Estimated by a model fitted to DFT

I4/mcm Fe2B(211) on top of Fm-3m ThN(100) was studied in ML-r²SCAN+rVV10, where its work per unit area to separate the interface into two free surfaces equals 2.89 J/m2. P-31c Ti3O(0001) on top of P-3m1 NiTe2(0001) was studied in ML-r²SCAN+rVV10, where its work per unit area to separate the interface into two free surfaces equals 2.75 J/m2. Pm-3m YbHg(110) on top of Fm-3m Li2Se(111) was studied in ML-r²SCAN+rVV10 (remark: this method failed a lab check: work of separation), where its work per unit area to separate the interface into two free surfaces equals 0.82 J/m2. Fd-3m ZrW2(110) on top of Fm-3m Rb2S(110) was studied in ML-r²SCAN+rVV10 (remark: this method failed a lab check: work of separation), where its work per unit area to separate the interface into two free surfaces equals 1.32 J/m2. Pnma PtSi(011) on I4/mmm Ca2ZnN2(001) was studied in ML-r²SCAN+rVV10 (remark: this method failed a lab check: work of separation), where its work per unit area to separate the interface into two free surfaces equals 2.08 J/m2. P2_1/c Co2Al9(101) on top of P-3m1 SnS2(0001) was studied in ML-r²SCAN+rVV10 (remark: this method failed a lab check: work of separation), where its work per unit area to separate the interface into two free surfaces equals 1.94 J/m2. Within ML-r²SCAN+rVV10, P6/mmm YB2(10-11) on top of P-3m1 SnSe2(0001) (remark: this method failed a lab check: work of separation) is found to have a work per unit area to separate the interface into two free surfaces of 2.16 J/m2. C2/m BaBiO3(111) on Immm RbO(001) was studied in ML-r²SCAN+rVV10, where its work per unit area to separate the interface into two free surfaces equals 0.46 J/m2. P6/mmm ScB2(10-11) on top of P-31c Ti3O(0001) was studied in ML-r²SCAN+rVV10, where its work per unit area to separate the interface into two free surfaces equals 3.7 J/m2. Fm-3m Co2MnGa(100) on top of Pbca ZnSb(010) was studied in ML-r²SCAN+rVV10 (remark: this method failed a lab check: work of separation), where its work per unit area to separate the interface into two free surfaces equals 2.49 J/m2. Within ML-r²SCAN+rVV10, P-3m1 Nd2O2S(0001) on top of R-3m Ge4As2Te7(0001) is found to have a work per unit area to separate the interface into two free surfaces of 0.54 J/m2. Within ML-r²SCAN+rVV10, Fm-3m Yb(100) on top of Fm-3m MgO(100) (remark: this method failed a lab check: work of separation) is found to have a work per unit area to separate the interface into two free surfaces of 0.41 J/m2. Cmcm TiSi2(010) on top of Fm-3m Co2FeAl(100) was studied in ML-r²SCAN+rVV10, where its work per unit area to separate the interface into two free surfaces equals 4.64 J/m2. Within ML-r²SCAN+rVV10, Sr(001) on La-ended La2SiO5(010) (X1 oxyorthosilicate structure) (remark: this method failed a lab check: a work of adhesion's change between two substrates) is found to have a reversible work per unit area to separate the interface into two free surfaces of 0.74 J/m2. P4_2/mnm Ti2N(110) on top of P4_2/mnm SnO2(110) was studied in ML-r²SCAN+rVV10 (remark: this method failed a lab check: work of separation), where its work per unit area to separate the interface into two free surfaces equals 4.03 J/m2. Within ML-r²SCAN+rVV10, Pnma ZrGe(001) on top of Pm-3m YZn(100) is found to have a work per unit area to separate the interface into two free surfaces of 2.51 J/m2.